The numbers that follow are not calculations or measurements: all are machine-learned estimates of what the specified method would give. Some random noise has been added.

We report the ML-estimated HSE06 hybrid DFT pair binding energy for neutral pair from neutral constituents (positive = bound) for a pair made of a substitutional Ga impurity at the Mo site and a substitutional Te impurity at the S site in 2H-MoS$_{2}$ as 0.4 eV.
Note on the Ca–Sb complex (CaIn–SbIn) in CuAu-I ordered In0.5Ga0.5As (ordered alloy): E_b for neutral pair from neutral constituents (> 0 is attractive) with ML-estimated HSE06 hybrid DFT is 1.2 eV.
Modelling the complex formed by a substitutional Cr impurity at the Cu site and a substitutional Pt impurity at the Cu site (CrCu–PtCu) in cuprite (copper(I) oxide) with ML-estimated HSE06 hybrid DFT, one finds that the binding energy (positive if they attract) (between neutral defects) is about 1.22 eV.
The ML-estimated HSE06 hybrid DFT pair binding energy for a defect pair in monolayer MoS₂ with Hf on the Mo sublattice next to Si at a site normally held by S (remark: all defects neutral) is about 0.8 eV.
Using ML-estimated HSE06 hybrid DFT, we find that the E_b (energy cost of separating the pair) for neutral defects for Ag_{Ga}–Sb_{Ga} in gallium phosphide is about 2.45 eV.
In this work, the binding energy (positive if they attract) (between neutral defects) for the antimony-copper pair (Sb(As)–Cu(In)) in CuAu-type In0.5Ga0.5As (atomically ordered alloy) at the ML-estimated HSE06 hybrid DFT level is 0.28 eV.
Next is the Ge_Al-W_Al complex in aluminum arsenide, where ML-estimated HSE06 hybrid DFT puts the binding energy of the complex for neutral pair from neutral constituents (isolated defects minus complex) at 0.2 eV.
When S on O's site next to Zr on Ga's site in InGaZnO4 (P2/m, an ordered alloy) is treated with ML-estimated HSE06 hybrid DFT, the E_bind for neutral defects (> 0 is attractive) is about -0.3 eV.
For a pair made of substitutional Si on the O site and substitutional N on the O site in rutile TiO2 (#136), the pairing energy for neutral defects (positive = bound) at the ML-estimated HSE06 hybrid DFT level of theory is about 0.6 eV.
[ML-estimated HSE06 hybrid DFT] The binding energy for neutral defects (> 0 is attractive) for Hf on Ti's site next to interstitial Zr in tetragonal SrTiO3 (I4/mcm) is 0.0 eV.
The ML-estimated HSE06 hybrid DFT prediction for the binding energy (positive if they attract) (between neutral defects) of the As_O-Ge_Be associate in bromellite (beryllia) is about 5.5 eV.
Modelling a chromium–zirconium defect pair (Cr(C)–Zr(i)) in cubic diamond (C) with ML-estimated HSE06 hybrid DFT, one finds that the complex binding energy (neutral pair from neutral constituents, positive means attraction) is 7.80 eV.
The ML-estimated HSE06 hybrid DFT data give the binding energy (drop in energy from two distant neutral defects to one neutral pair) for a complex of Ni substituting for W and Hf substituting for W at nearest-neighbour separation in monolayer WS₂ as 1.0 eV.
For the ($\mathrm{Ge_{In}}$–$\mathrm{C_{P}}$) defect complex in ZB indium monophosphide, the ML-estimated HSE06 hybrid DFT binding energy of the complex (neutral defects, energy released on pairing) is 1.5 eV.
We report the ML-estimated HSE06 hybrid DFT pairing energy for neutral pair from neutral constituents (energy released on pairing) for the silicon-zirconium pair (Si_Zn–Zr_Zn) in cubic ZnTe as 0.8 eV.
Note that the ML-estimated HSE06 hybrid DFT Eb (neutral pair from neutral constituents, energy released on pairing) for Si on O's site next to interstitial Li in rutile TiO2 (P42/mnm) is about 0.45 eV.
The binding energy E$_b$ (energy released on pairing) for neutral defects that ML-estimated HSE06 hybrid DFT assigns to substitutional As on the N site next to substitutional C on the B site (As$_{N}$–C$_{B}$) in hexagonal BN is 0.9 eV.
